Values estimated by a neural network for real and hypothetical materials (not simulated directly)

ML-HSE06 run on trigonal MnHgTeO₆ [P312] finished: electronic permittivity = 4.9
ML-r²SCAN+rVV10 and PBEsol+U run on Rb2MnSiTe4 [Fddd] finished: electronic permittivity = 6.0
ML-r²SCAN run on tetragonal ZnHgMg₂S₄ [I4̄2m] finished: electronic permittivity by r2SCAN = 5.0
ML-r²SCAN run on trigonal AlInScMnO₆ [P31m] finished: electronic permittivity by r2SCAN = 4.7
ML-HSE06 run on monoclinic WCoMg₂O₆ [C2/m] finished: electronic permittivity = 4.2
ML-r²SCAN run on triclinic VBeCsSiO₆ [P1̄] finished: electronic permittivity = 2.8
ML-HSE06 run on tetragonal CoCsC₄O₄ [I4̄] finished: electronic permittivity = 2.5
ML-r²SCAN run on monoclinic WMgSiO₆ [P2₁/m] finished: electronic permittivity = 3.9
ML-r²SCAN run on cubic Fe₄Be₉Ca₃H₁₆ [P4̄3m] finished: electronic permittivity by r2SCAN = 7.8
ML-HSEsol run on triclinic Sr₃GeGa₂S₂Cl₆ [P1̄] finished: electronic permittivity = 3.9
ML-r²SCAN run on monoclinic LiSb₂AsO₈ [P2₁/c] finished: electronic permittivity = 4.0
ML-HSE06 run on orthorhombic NbYF₆ [Cmmm] finished: electronic permittivity = 2.1
ML-r²SCAN run on monoclinic InAuSe₂ [Cc] finished: electronic permittivity by r2SCAN = 7.4
ML-r²SCAN run on La3InTe6 [R-3] finished: electronic permittivity by r2SCAN = 8
ML-r²SCAN run on CdY2Se4 [P-3m1] finished: electronic permittivity by r2SCAN = 6.4
ML-HSE06 run on CdMnO3 [Pnma] finished: electronic permittivity = 7.0